Approximate values from a learned model for real and hypothetical materials.

1. Cd4Ga6O12Te (space group I-43m): ML-DFT-r2SCAN E_ZPE 60.8 meV/atom
2. monoclinic Al5AgSe4S4 (space group #12): ML-DFT-r2SCAN E_ZPE 42.0 meV/atom